Rough figures, taken from calculations and perturbed at random.

Result for a tetragonal SnO2(110)/hexagonal CdSe(10-10) stack, approximate r2SCAN+rVV10 with HSE06 band edges level, electron barrier from CdSe into SnO2: about -0.37 eV.
This section concerns Ti on Ga's site next to a vacancy of Ga in β-Ga2O3 (C2/m) (remark: v_Ga can rearrange into a lower defect), whose pairing energy for Ti_{Ga}[+1] + V_{Ga}[-1] ⇌ (Ti_{Ga}-V_{Ga})[0] (positive = bound) in approximate HSE06 is 0.81 eV.
Our approximate HSE06 estimate of the pairing energy for neutral pair from neutral constituents (positive = bound) for the Si–Fe complex (Si_{Ga}–Fe_{Ga}) in hexagonal gallium mononitride is about 0.7 eV.
The approximate HSE06 result for the E_CBM - E(-2/-3) of the H–Ge complex (H_{i}–Ge_{La}) in hexagonal lanthanum sesquioxide (remark: the host may rearrange around Ge_La–H_i(-2); some electrons of Ge_La–H_i(-3) may be the host's own; the host may rearrange around Ge_La–H_i(-3)) is about -0.04 eV.
Our approximate r2SCAN+rVV10 with HSE06 band edges estimate of the hole barrier from BeS into Cu2O for a cubic BeS(110)/cuprite Cu2O(110) stack is about -1.77 eV.
Here the pairing energy for neutral pair from neutral constituents (positive = bound) for the H–C complex (H_{i}–C_{B}) in zinc-blende boron nitride is given by approximate HSE06 as 5.03 eV.
